At the ML-r²SCAN level, PdTi23O48 (C2) shows an E_f of -3.2 eV atom⁻¹.

At the ML-r2SCAN+rVV10 level, a Cr (110) contact to BiOBr monolayer shows a rigid work of separation of 0.9 J/m².

According to an ML model of a dielectric-dependent hybrid with spin–orbit coupling, the KTaO3/KSb0.25Nb0.75O3 interface grown on SrSnO3(001) (remark: this method failed a lab check) has a valence band offset (first layer relative to the second layer) of 0.0 eV.

According to ML-HSE06, Sn8GeSbTe4Se2 (Pm, No. 6) has an estimated band gap of 0.0 eV.

According to an ML model of the study of adsorption in HSE06 (starting from r2SCAN's structures), a (210)-oriented Hf2Ta3Si4 surface (Pnma, No. 62) has a DFT-HSE06 adsorption energy of atomic hydrogen of -0.9 eV.

At the ML-HSE06 level, Zn5O4(OH)F (P-3m1, No. 164) shows an estimated band gap of 2.9 eV.

At the ML-r2SCAN+rVV10 with HSE06 band edges level, Pm-3m SrTiO3(100) on Cmc21 Y3GaO6(110) shows a valence band offset (film relative to the substrate) of 0.2 eV.

According to an ML model of a learned potential, amorphous La42Sc35Ge18Ti5 oxide has a density of 5.0 g/cm3.

According to ML-r²SCAN, FePdPt6 (P4/mmm, No. 123) has a ħω_p of 5.8 eV.

At the ML-r2SCAN with hybrid band edges level, WSe2 monolayer with an a-Pr2Si2O7 overlayer (remark: a learned potential made the glass; this method failed a lab check; 4f levels left out) shows an electron barrier height of 2.4 eV.

At the ML-r²SCAN level, Sr3Br2ClF3 (Pnma, No. 62) shows a static k value of 8.

According to ML-r2SCAN with hybrid band edges, SiGe with an a-Al2Si2O7 overlayer (remark: a learned potential made the glass; this method failed a lab check) has an electron barrier height of 3.0 eV.

At the ML-r2SCAN+rVV10 level, R-3m Ba3V2O8(0001) on P-4m2 CdZnTe2(112) [zincblende (110)] (remark: this method failed a lab check) shows a work of separation per unit area of 0.2 J/m².

At the ML-r²SCAN level, amorphous SiO2/HfO2 with an oxide layer of P (remark: a learned potential made the glass; this method failed a lab check; the HfO2 is largely crystalline) shows a gate threshold voltage shift of -0.48 V.

At the ML-r²SCAN level, a (10-10)-oriented Ca3Ni4 surface (P-3m1, No. 164) shows an electron work function of 2.7 eV.

At the ML-r2SCAN+rVV10 with HSE06 band edges level, P-3m1 La2O2S(01-11) on C2/c BiVO4(110), fit 2 shows a valence band offset (film relative to the substrate) of 0.9 eV.

At the ML model of the study of a defect (r2SCAN, against HSE06's band edges) level, interstitial H in CdZnSi2P4 (I-4) (remark: further charges may be stable) shows an E_f(defect) at E_F = (E_V + E_C)/2 for the most favorable chemical potentials of 1.6 eV.

According to ML-r²SCAN, the (11-20) surface of ScGaO (R-3m) has a γ_surf of 0.9 J/m².

At the ML-r2SCAN with hybrid band edges level, 4H-SiC with an a-La0.7Ti0.3ON0.43 overlayer (remark: a learned potential made the glass; this method failed a lab check) shows an electron barrier height of -0.1 eV.

According to ML-r²SCAN, the (110) surface of MgRh2Ga (Fm-3m) has a γ_surf of 1.8 J/m².

According to an ML model of a dielectric-dependent hybrid with spin–orbit coupling, La0.5Bi0.5InO3/AgTaO3 on PbHfO3(001) (remark: this method failed a lab check) has a conduction band offset (second layer relative to the first layer) of -0.8 eV.

At the ML-r²SCAN level, the (001) surface of TmRhIr (Imma) shows an adsorption energy E_ads of N at the r2SCAN level of -1.1 eV.

According to ML-r2SCAN+rVV10 and HSE06, BaHg3Sc2Os2O12 (I-4, No. 82) has a static k value of 40.

According to ML-r²SCAN, a-Si0.63B0.16Al0.14Y0.07O1.064N0.501 (remark: a learned potential made the glass) has a static k value of 6.5.